ML-r2SCAN meta-GGA gives Sc6Ga9O10F25 (space group R3m) (at 300 K) a median MFP of heat-carrying phonons of 30.4 nm.

ML-r2SCAN+rVV10 predicts that thallium yttrium mercury telluride (TlYHgTe3) (space group Cmcm, No. 63) (evaluated at temperature T = 300 K) has a median MFP of heat-carrying phonons of 5.6 nm.

ML-r2SCAN meta-GGA gives BaTi4(AsO4)6 (space group R-3) (at 300 K) a median MFP of heat-carrying phonons of 3.01 nm.

ML-r2SCAN+U predicts that BiMn3(YO3)4 (space group P-6m2) (at 300 K) has a median MFP of heat-carrying phonons of 15.4 nm.

ML-r2SCAN meta-GGA predicts that lithium strontium tantalum nitride (Li3Sr2TaN4) (space group Pnnm, No. 58) (evaluated at temperature T = 300 K) has a median MFP of heat-carrying phonons of 26.2 nm.

ML-r2SCAN+rVV10 predicts that CaAl3NOF12 (space group R3m, No. 160) (evaluated at temperature T = 300 K) has a median MFP of heat-carrying phonons of 4.0 nm.

ML-r2SCAN meta-GGA predicts that indium zirconium tantalum nitride (InZrTaN4) (space group C2/m, No. 12) (evaluated at temperature T = 300 K) has a median MFP of heat-carrying phonons of 33.1 nm.

ML-r2SCAN meta-GGA gives CsSb2F11 (space group I4/m, No. 87) (evaluated at temperature T = 300 K) a median MFP of heat-carrying phonons of 3.50 nm.

ML-r2SCAN+rVV10 predicts that La2YZn4AgTe3S6 (space group Pmn2_1, No. 31) (evaluated at temperature T = 300 K) has a median MFP of heat-carrying phonons of 12.0 nm.

ML-r2SCAN+rVV10 predicts that BaScInTe4 (space group I-4) (at 300 K) has a median MFP of heat-carrying phonons of 11.8 nm.

ML-r2SCAN meta-GGA gives CdAs2O6 (space group P-31m) (at 300 K) a median MFP of heat-carrying phonons of 31.6 nm.

ML-r2SCAN+rVV10 gives Ca2TeS (space group R3m, No. 160) (evaluated at temperature T = 300 K) a median MFP of heat-carrying phonons of 16.5 nm.

ML-r2SCAN meta-GGA predicts that Sr2ZrO2Se2 (space group C2/m, No. 12) (evaluated at temperature T = 300 K) has a median MFP of heat-carrying phonons of 17.7 nm.

ML-r2SCAN meta-GGA predicts that Ca4Ti5Si4O22 (space group C2/m) (at 300 K) has a median MFP of heat-carrying phonons of 12.6 nm.

ML-r2SCAN meta-GGA gives lanthanum rhodium oxide (LaRhO3) (space group Pnma, No. 62) (evaluated at temperature T = 300 K) a median MFP of heat-carrying phonons of 29.7 nm.

ML-r2SCAN meta-GGA gives GaVO3S (space group P1, No. 1) (evaluated at temperature T = 300 K) a median MFP of heat-carrying phonons of 31.5 nm.